Predictions of a model fitted to DFT for possibly hypothetical materials.

| crystal | space group | case | method | remark | result |
|---|---|---|---|---|---|
| Cs₂Au₃TiZn₄ | P-4m2 | - | ML-r²SCAN | - | interband ε2 at 0.5 eV 42.4 |
| Rb₃NaH₄ | Cmmm | - | ML-r2SCAN shifted to the HSE06 gap | - | long-wavelength Δn 0.0025 |
| Mg₂ZnTe₃ | Cc | substitutional Au impurity at the Mg site | ML-HSE06 | further charges may be stable | donor ionization energy (+/0) 2.65 eV |
| Pd₃Co₂F₈ | C2/m | - | ML-r²SCAN | - | spacing between the uppermost valence band and the next one of like spin 0.061 eV |
| Sr₂BeSb₂ | Ibam | - | ML-r²SCAN | - | cohesion energy 3.43 eV per atom |
| HfTa₂N₄ | Cmcm | - | ML-r²SCAN | - | density of states at the Fermi level 0.285 per eV per atom |
| YCuO₃ | R-3c | - | ML-r2SCAN shifted to the HSE06 gap | - | estimated absorption edge offset above Eg 0.360 eV |
| K₂UO₄ | I4/mmm | substitutional Ta impurity at the U site | ML-HSE06 | further charges may be stable | donor ionization energy (+/0) 2.63 eV |
| MgSiN2 | I-42d | - | ML-r2SCAN shifted to the HSE06 gap | - | RI at 589 nm (along c) 2.03 |
| Ba₃MoO₂F₆ | C2/m | - | ML-r2SCAN+U+rVV10 | - | mdh* 13.5 m₀ |
| Zr₈Cr₂Ga | Immm | - | ML-r²SCAN | - | reflectance at 450 nm 54.3 % |
| Ca₅Au₂In | I4/mcm | - | ML-r²SCAN | - | largest principal plasma frequency 2.70 eV |
| La₂Si₂O₇ | P2₁2₁2₁ | - | ML-r²SCAN | - | magnetic moment 0.000 μB per atom |
| Tl₂Ga₂Bi₄Au₂S₁₁ | P2/c | - | ML-r²SCAN | - | mdh* 1.13 m₀ |
| KIO3 | R3m | - | ML-r²SCAN | - | estimated dE_g^dir/d ln V 3.73 eV |
| C₁₅H₂₂N₂ | P2₁ | - | ML-r2SCAN+rVV10 shifted to the HSE06 gap | - | refractive index n (λ → ∞) 1.70 |